Estimated by a model fitted to DFT

Formula & Symmetry & System & Theory & Remark & Result \\
\hline
α-quartz SiO2 & P3221 & Se_O-V_O complex & estimated HSE06 & - & binding energy (positive if they attract) (Fermi level at the conduction band's bottom) 1.07 eV \\
β-Ga2O3 & C2/m & O interstitial beside Mo at a Ga site & ML-estimated HSE06 & - & binding energy of the +1 complex 0.98 eV \\
polar orthorhombic HfO2 & - & Cd_Hf-Hf_i complex & ML-HSE06 & shallow levels aren't counted & thermodynamic charge transition level (-4/-5) from the valence band 6.06 eV \\
SiGe & - & diffusing Ni interstitials carrying total charge 0, ordered zinc-blende & ML-r2SCAN & - & migration enthalpy 0.46 eV \\